These calculated values have been blurred a little, so none is exact.

We consider cubic YIr2(111)/hexagonal palladium monotelluride (0001), for which the approximate r2SCAN+rVV10 work of interfacial separation is about 3.09 J/m2.
Evaluating the work of separation (WoS) for platinum(001)/rutile-type titanium dioxide (110) (remark: this method failed a lab check: a work of adhesion's change between two substrates) with approximate r2SCAN+rVV10 gives about 1.04 J/m2.
At the approximate r2SCAN+rVV10 level, the work of separation (WoS) for osmium(0001)/scandium disilicate (111) (remark: this method failed a lab check: a work of adhesion's change between two substrates) is about 1.6 J/m2.
What does approximate r2SCAN+rVV10 give for the work of interfacial separation of ζ-Fe2N-type ditungsten carbide (010)/tetragonal Ta2Ni(101)? about 5.76 J/m2.
For P63/m Si3N4(0001) on P63/mmc Zr2N2S(0001), the approximate r2SCAN+rVV10 work of interfacial separation is 3.53 J/m2.
The approximate r2SCAN+rVV10 number for the work of interfacial separation of cubic chromium nitride (100)/tetragonal magnesium fluoride (101) is 1.23 J/m2.
For reference, the approximate r2SCAN+rVV10 work of interfacial separation for cubic HfPdSn(110)/half-Heusler TmNiSb(110) is about 3.58 J/m2.
Applied to osmium(0001)/B-terminated ditantalum boride (001), approximate r2SCAN+rVV10 gives the work of separation (WoS) as about 5.8 J/m2.
The work of interfacial separation that approximate r2SCAN+rVV10 assigns to Cmcm HfGe2(021) on P63/mmc RhTe(10-10) is 1.23 J/m2.
Modelling face-centered cubic platinum(110)/orthorhombic TiP2S6(100) (remark: this method failed a lab check: work of separation) with approximate r2SCAN+rVV10, one finds that the work of interfacial separation is 2.11 J/m2.
The approximate r2SCAN+rVV10 number for the work of interfacial separation of cubic cobalt disilicide (111)/cubic magnesium selenide (100) (remark: this method failed a lab check: work of separation) is about 0.32 J/m2.
Method: approximate r2SCAN+rVV10; property: work of separation (WoS); structure: sodium(110)/B-terminated vanadium diboride (0001); value: 2.17 J/m2.
For orthorhombic Ta3S2(010)/TiAl3-type NbGa3(001), approximate r2SCAN+rVV10 gives the work of interfacial separation as 1.46 J/m2.
Within approximate r2SCAN+rVV10, the work of separation (WoS) for lead(111)/B-terminated rhenium diboride (0001) comes to 0.9 J/m2.
According to approximate r2SCAN+rVV10, the work of interfacial separation for P42/mnm RuO2(110) on P21/c La2SiO5(010) (remark: this method failed a lab check: work of separation) equals about 0.45 J/m2.
For the work of interfacial separation of I4/m Nb5Se4(110) on P6/mmm NbAu2(10-10), approximate r2SCAN+rVV10 yields 2.83 J/m2.
The approximate r2SCAN+rVV10 result for the work of interfacial separation of P63/mmc Sm(0001) on P4/mbm Mo3B2(100) is about 3.66 J/m2.
